Values estimated by a neural network (not first-principles results):

ML-r²SCAN+rVV10 predicts that Pm-3m Ca3SnO(110) on Cmcm InVO4(010) (remark: this method failed a lab check) has a work of separation of 2.03 J/m². an ML model of a dielectric-dependent hybrid+SOC gives PbZr₀.₂₅Hf₀.₇₅O₃/KNbO₃, (001) orientation, at the in-plane lattice constant of KTaO₃ (remark: this method failed a lab check) an electron barrier from the first layer into the second of -0.92 eV. ML-r2SCAN predicts that an amorphous SiO₂/HfO₂ stack with a layer of protactinium oxide (remark: a learned potential made the glass; this method failed a lab check; the HfO2 is largely crystalline) has a threshold shift of -0.213 V. ML-r2SCAN gives amorphous SiO₂/HfO₂ with a mixed-oxide dipole layer (75% Th, 25% Lu) (remark: a learned potential made the glass; this method failed a lab check; the HfO2 is largely crystalline) a threshold shift of -0.329 V. an ML model of a dielectric-dependent hybrid+SOC predicts that β-(Al₀.₃₇₅Ga₀.₆₂₅)₂O₃/β-Al₁.₅In₀.₂₅Ga₀.₂₅O₃, (010) orientation, at the in-plane lattice constant of β-Al₁.₅In₀.₅O₃ (remark: this method failed a lab check) has a hole barrier from the first layer into the second of 0.24 eV. ML-HSE06 gives Sc₉As₃CO₂₃ (space group C222₁) an estimated band gap of 5.48 eV. ML-r2SCAN gives amorphous Hf85Zr9Sc6 oxynitride with 47% N (remark: a learned potential made the glass) a static dielectric constant of 25.2. ML-r2SCAN gives Au2MoO4 (space group P42/mcm) a formation energy of -1.03 eV/atom. ML-HSE06 gives ZnSiN₂ (space group Fdd2) an electronic permittivity of 4.61. ML-r²SCAN+rVV10 on a learned potential's paths predicts that diffusion of interstitial Rb in Rb₂KPaS₄ (space group Pmc2₁) (ion charge: 2, path: the easiest) has a migration barrier of 0.25 eV. ML-r2SCAN predicts that the Ni–Si antisite pair in BaIn₃Cu₂Si₃Ni₉ (space group P6₃/mmc) (charge: 0) has an energy to exchange two nearby atoms of 1.76 eV. ML-HSE06 predicts that non-crystalline Ga–As–Te (17 at.% Ga, 44 at.% As and 39 at.% Te) (remark: a learned potential made the glass) has an estimated gap without tail states of 1.48 eV.